Take the ML-estimated enthalpy of formation ΔH_f of Mn5V2 to be -0.30 eV/at..
Take the ML-estimated forbidden gap of Fm-3m Ge0.01Sn0.99Te to be 0.26 electron volts.